Estimates for ideal, clean interfaces

With surrogate r²SCAN+rVV10, we obtain for TaO2(110) on top of Bi2O3(010) (remark: this method failed a lab check: work of separation) an ideal work of separation of 1.5 J m-2. With surrogate r²SCAN+rVV10, we obtain for InBi(001) on top of Ca2Si(001) (remark: this method failed a lab check: work of separation) an ideal work of separation of 0.9 J m-2. Calculations on Pd2B(010) on top of Mg2Si(110) with surrogate r²SCAN+rVV10 (remark: this method failed a lab check: work of separation) yield an ideal work of separation of 2.7 J m-2. With surrogate r²SCAN+rVV10, we obtain for Pd(111) on top of Nb5Te4(110) an ideal work of separation of 2.5 J m-2. With surrogate r²SCAN+rVV10, we obtain for ZnSe(110) on top of UO3(100) an ideal work of separation of 0.7 J m-2. Calculations on Pb2ZrTiO6(100) [perovskite (110)] on top of AlInN2(100) [wurtzite (11-20)] with surrogate r²SCAN+rVV10 yield an ideal work of separation of 2.4 J m-2. Calculations on Ho(0001) on top of TiGa3(112) with surrogate r²SCAN+rVV10 yield an ideal work of separation of 2.8 J m-2. Calculations on Pnma YAlO3(100) on Ia-3 Gd2O3(110) with surrogate r²SCAN+rVV10 yield an ideal work of separation of 2 J m-2. Calculations on FeCo(110) on top of FePt(100) with surrogate r²SCAN+rVV10 yield an ideal work of separation of 4.4 J m-2. With surrogate r²SCAN+rVV10, we obtain for V2C(110) on top of In(001) an ideal work of separation of 3.3 J m-2. With surrogate r²SCAN+rVV10, we obtain for Ta5Si3(110) on top of InTe(110) an ideal work of separation of 2.4 J m-2. With surrogate r²SCAN+rVV10, we obtain for Pm-3n W(100) on Fdd2 Ag2O3(010) (remark: this method failed a lab check: work of separation) an ideal work of separation of 8.2 J m-2. Calculations on FeSi(110) on top of Ga4GeO8(001) with surrogate r²SCAN+rVV10 yield an ideal work of separation of 2.1 J m-2. Calculations on I4/mmm Ba2ZrO4(001) on P42/mnm MgTa2O6(100) with surrogate r²SCAN+rVV10 yield an ideal work of separation of 0.5 J m-2. With surrogate r²SCAN+rVV10, we obtain for CoF2(100) on top of Ag2GeS3(100) an ideal work of separation of 0.3 J m-2. With surrogate r²SCAN+rVV10, we obtain for Zr3AlN(001) on top of LaNi2(111) an ideal work of separation of 2.4 J m-2.